Calculated results with some random noise added

Calculations on C interstitial, q = +4 in garnet Y3Al5O12 with approximate r2SCAN yield a migration barrier (in all three dimensions) of 1.83 eV.
Calculations on interstitial Br with charge -1 in GaN (P63mc) (wurtzite) with approximate HSE06 yield a diffusion barrier (in all three dimensions) of 1.3 eV.
With approximate HSE06, we obtain for a complex of silicon on the boron site and a V_N vacancy in h-BN an energy of the +2/+1 transition below the conduction band bottom of 4.36 eV.
With approximate HSE06, we obtain for substitutional Al on the Si sublattice next to a Na_i interstitial in low quartz (SiO2) (remark: the host may rearrange around Al_Si–Na_i(-2); some electrons of Al_Si–Na_i(-2) may be the host's own; the host may rearrange around Na_i(-1)) a binding energy associated with Al_Si(-1) + Na_i(-1) → Al_Si–Na_i(-2) of -0.13 eV.
With approximate HSE06, we obtain for the 1NN complex of Si on the Al sublattice with Li substituting for Al in wurtzite AlN (P63mc) a distance of the +1/0 level below the conduction band of 5.33 eV.
Calculations on the +2 state of diffusing W interstitials in polar orthorhombic HfO2 with approximate r2SCAN yield a diffusion barrier (along [1 0 0]) of 2.73 eV.
Calculations on Cl on Te's site next to interstitial H in ZnTe (F-43m) with approximate HSE06 yield a binding energy, neutral complex from neutral partners of 3.01 eV.
Calculations on the Al-on-Si substitution and substitutional O on the C site on neighbouring sites in 4H-SiC (P63mc) with approximate HSE06 yield a neutral-state association energy of 4 eV.
Calculations on Hf on interstitial sites, q = +4 in In2O3 (bixbyite) with approximate r2SCAN (remark: In r2SCAN a form with the displaced host atom further from the guest, or the host further rearranged, lies up to 0.9 eV below the lowest compact form) yield a migration enthalpy (in all three dimensions) of 1.46 eV.
With approximate HSE06, we obtain for the S_Ge-Si_Ge pair in germanium a pair binding energy for a Fermi level at mid-gap of -0.08 eV.
With approximate HSE06, we obtain for an empty Zn lattice site and F at a site normally held by O on neighbouring sites in wurtzite ZnO a transition level for +1/0 relative to the VBM of 0.2 eV.
Calculations on a nearest-neighbor pair of Hf at an Y site and Hf substituting for Y in C-type Y2O3 with approximate HSE06 (remark: at or just beyond a band edge in HSE06) yield a transition level above valence band (-1/-2) of 5.7 eV.
With approximate HSE06, we obtain for Ti at a site normally held by Zr as a nearest neighbour of N at a site normally held by O in monoclinic ZrO2 an association energy for N_O(+4) + Ti_Zr(0) → N_O–Ti_Zr(+4) of 0.73 eV.
Calculations on Y in place of one Hf atom beside Mg replacing a Hf atom in HfZrO4 (Pc) (an ordered alloy) with approximate HSE06 (remark: Mg_Hf–Y_Hf can rearrange into a lower defect) yield a 0/-1 level, VBM-referenced of 0.86 eV.
Calculations on F_O–V_O pair in charge state +1 in Al2O3 (θ-phase) with approximate r2SCAN (remark: At the highest saddle the closed shell isn't the lowest electronic state) yield a diffusion barrier (along [0 1 0]) of 3.67 eV.
With approximate r2SCAN, we obtain for interstitial oxygen diffusion in Ta (Im-3m) (bcc) a kinetic barrier to long-range diffusion (in all three dimensions) of 1.37 eV.